Surrogate-model predictions for known or invented materials (not calculations)

Calculations on FeAl3SiC2 [C2/c] with ML-r2SCAN meta-GGA yield a heat of formation of -0.02 eV/atom.